Formula	Symmetry	Case	Functional	Remark	Result
a-DyLaO3 deposited on 4H-SiC	-	-	ML-r²SCAN with hybrid band edges	a learned potential made the glass; this method failed a lab check; 4f levels left out	electron barrier -0.07 eV
FrK2HoP2O8	#164	O_i, under the most favorable growth conditions for the defect	ML-r²SCAN with HSE06 band edges	further charges may be stable	formation energy with Fermi level in mid gap 2.74 eV
Al3RuHf	#221	-	ML-r2SCAN	-	plasma frequency 3.49 eV
BaSrPdAg	F-43m	(331) surface	ML-r2SCAN	-	surface energy 0.50 J/m2
Cr8InCu3Sb16	#160	-	ML-r2SCAN	-	shear modulus 33.6 GPa
KH12C14SN11O16	P-1	at 300 K	ML-r2SCAN	-	isotopically pure lattice thermal conductivity 1.20 W/(m K)
a-Ag–In–Te–Se (27 at.% Ag, 14 at.% In, 52 at.% Te and 7 at.% Se)	-	-	ML-r²SCAN with HSE06's shift	a learned potential made the glass; this method failed a lab check	estimated Tauc gap 0.59 eV
NbCu3O4	#2	(30-2) face	an ML model of the study of adsorption in HSE06+D4 (starting from r²SCAN's structures)	-	adsorption energy of F by HSE06+D4 -0.18 eV
Bi3La5Se3S4	#6	Bi_Se–Se_Bi double antisite, charge: 0	ML-r²SCAN+rVV10	-	energy to exchange two nearby atoms 0.46 eV
C7H11NNiO8	#2	-	ML-r2SCAN	-	bulk modulus 28.8 GPa
RhCo2Li	#156	(11-20) face	ML-r2SCAN	-	work function 3.91 eV
AlGaAs2 (110) covered by ScNi	-	-	ML-r2SCAN	-	interface energy -0.44 J/m²
Li2SiO3 (100) (lithium metasilicate type)–Bi (0001) interface	-	-	ML-r²SCAN+rVV10 with HSE06 band edges	-	electron barrier 4.10 eV
InCo2Tb	#51	-	ML-r2SCAN	-	bulk modulus 92 GPa
FeZrMgP3O12	#15	-	ML-r²SCAN+U and HSE06	-	static permittivity 10.2
Nb2La3N6	#139	-	ML-PBEsol + spin-orbit coupling	-	phonon-limited resistivity at 300 K 64 μΩ cm